Estimates, from a fitted model

# ML-estimated band gap [electronvolts]; ML-estimated Debye temperature θ_D [kelvin]
CdGa2TeSe3, 2.18, 214
Zn2TeSe (P63mc, No. 186), 2.28, 244
GaP0.69Sb0.31, 1.70, 370
TeTiCuO5, 2.43, 362
ScCoC4BrO11, 3.44, 377
Te0.98Se0.02, 0.35, 152
Mn3EuZn8Se14Ge, 2.20, 236
KAg3S2 (Fd-3m, No. 227), 1.33, 188
ErGa0.2In2.8S6, 1.66, 265
Zn2SmInSe5, 1.95, 226
Mo0.54W0.46Se2, 1.57, 245
Ge0.9Sn0.1S, 1.51, 259
PbTe0.432Ir0.018Se0.35O0.2, 0.43, 164
Zn0.56Cd0.44Se, 2.13, 223
LiEuF0.3H2.7, 1.62, 424
K2Pt2S2O11, 2.38, 304